Estimates, from a fitted model

For each compound: ML-estimated band gap E_g [eV]; ML-estimated atomic volume [Å³]; ML-estimated thermal conductivity [W/(m K)]; ML-estimated enthalpy of formation [eV per atom]; ML-estimated dielectric constant ε_∞
Ir2Se3 (iridium selenide): 0.88, 18.23, 6.8, -0.37, 16.9
Mo0.87Sb0.13O2: 1.09, 11.51, 5.3, -1.96, 6.9
La3CoAlS7 (lanthanum cobalt aluminum sulfide): 1.78, 22.4, 1.28, -1.95, 5.7
K3VTeF12: 3.44, 16.06, 0.83, -2.72, 2.25
Hg2N3Nb: 1.81, 15.20, 3.09, -0.07, 8.8
NiSiSeO6: 4.08, 10.27, 6.3, -1.62, 3.41
Ti0.32Zr0.68O2 (titanium zirconium oxide): 3.74, 11.28, 3.58, -3.59, 5.1
B0.5Gd0.5CoO2.968 (Pnma): 1.89, 9.55, 5.0, -2.34, 5.2
NaAg2SbS3: 2.07, 22.8, 0.359, -0.46, 6.9
LiMg2.27Zn0.73P3O11: 7.31, 10.88, 2.02, -2.77, 2.57
Sn3Mo2Se7: 0.93, 24.4, 1.26, -0.49, 14.4
KHgS7P2: 2.76, 24.6, 0.76, -0.52, 5.01
TlCs0.1In0.9P2Se7: 1.96, 27.7, 0.68, -0.35, 6.6
CsMg2BBr2O3: 6.59, 23.5, 1.99, -2.52, 2.35
BK4LaO5: 4.18, 17.65, 1.21, -2.47, 2.76
Dy2FeO4 (dysprosium iron oxide): 2.17, 13.34, 2.95, -3.18, 4.12
Ca4.9Ba0.1Bi3O (calcium barium bismuth oxide) (I4/mcm): 0.69, 28.0, 1.19, -1.49, 10.4
Ge2Sm2Te4Se0.01S0.99: 0.69, 27.7, 0.57, -1.05, 16.6
CsNa5(PS4)2: 3.61, 24.4, 0.84, -1.12, 3.59
Ba2Fe2Sn4O13: 2.31, 13.19, 3.84, -2.19, 4.23
Zn2.91Ba0.09SbPS3: 1.53, 21.8, 1.75, -0.62, 8.3
Ba6Pr4B14O33: 5.17, 12.87, 2.05, -3.12, 3.05
Ba0.6Sr0.4Ga2SiS6: 3.70, 22.7, 0.81, -1.30, 5.0
Cs3Bi0.98Sb1.02Br9: 2.38, 38.5, 0.245, -1.32, 4.43